Surrogate-model predictions for real and hypothetical materials.

We ran ML-DFT-r2SCAN on Cu₅Si₂Bi₇ (space group Cc) and found that its elastic constant C44 is 21.4 GPa.

We ran ML-DFT-r2SCAN on YbSc₂GaO₄ (space group P4/mmm) and found that its elastic constant C44 is 44.0 GPa.

When Ni2O(SeO4) (space group C2/m) is calculated with ML-DFT-r2SCAN, the elastic constant C44 is 33.4 GPa.

When AgBi₂Te₃F (space group P2₁/m) is calculated with ML-DFT-r2SCAN, the elastic constant C44 is 13.1 GPa.

We ran ML-DFT-r2SCAN on Li₅AsCl₂ (space group R3̄m) and found that its elastic constant C44 is 18.0 GPa.

We ran ML-DFT-r2SCAN on Y3Rh3V2Sn (space group Amm2) and found that its elastic constant C44 is 40.4 GPa.

We ran ML-DFT-r2SCAN on Ca5Y5Mg8Ga2 (space group P4/mmm) and found that its elastic constant C44 is 34.1 GPa.

When Zr₂Zn₅Ge₃ (space group P2₁/m) is calculated with ML-DFT-r2SCAN, the elastic constant C44 is 57.4 GPa.

We ran ML-DFT-r2SCAN on Cu₂ZnSiSSe₃ (space group Cm) and found that its elastic constant C44 is 45.8 GPa.

We ran ML-DFT-r2SCAN on Ba₂HfP (space group Cmcm) and found that its elastic constant C44 is 11.0 GPa.

We ran ML-DFT-r2SCAN on TiMo₂C₂ (space group C2/c) and found that its elastic constant C44 is 144.9 GPa.

We ran ML-DFT-r2SCAN on SrZnZr₂N₄ (space group Cmcm) and found that its elastic constant C44 is 89.2 GPa.

When Nb3V8W (space group Pm) is calculated with ML-DFT-r2SCAN, the elastic constant C44 is 61.4 GPa.

When Y₃Rh₄Cu₂ (space group C2/m) is calculated with ML-DFT-r2SCAN, the elastic constant C44 is 38.2 GPa.

We ran ML-DFT-r2SCAN on ScHf₅C₆ (space group C2/m) and found that its elastic constant C44 is 181.7 GPa.

When RhAuSb4 (space group P2/m) is calculated with ML-DFT-r2SCAN, the elastic constant C44 is 40.2 GPa.

We ran ML-DFT-r2SCAN on Mn2CoZn (space group P4/nmm) and found that its elastic constant C44 is 99.6 GPa.

We ran ML-DFT-r2SCAN on MgF₂ (space group Pn3̄m) and found that its elastic constant C44 is 42.8 GPa.

When CuPtAg (space group P6₃mc) is calculated with ML-DFT-r2SCAN, the elastic constant C44 is 37.7 GPa.

When Sc₁₀CuCd₃ (space group P6₃/mmc) is calculated with ML-DFT-r2SCAN, the elastic constant C44 is 34.4 GPa.

We ran ML-r2SCAN+U on KRbMnO₂ (space group Pna2₁) and found that its elastic constant C44 is 15.2 GPa.

When TaNi₆Sn (space group P4/mmm) is calculated with ML-DFT-r2SCAN, the elastic constant C44 is 115.3 GPa.

When Pd₅PtTe (space group P4/mmm) is calculated with ML-DFT-r2SCAN, the elastic constant C44 is 56.5 GPa.

When Sr₃Co₃S₄O₄ (space group R3̄) is calculated with ML-r2SCAN+U, the elastic constant C44 is 35.0 GPa.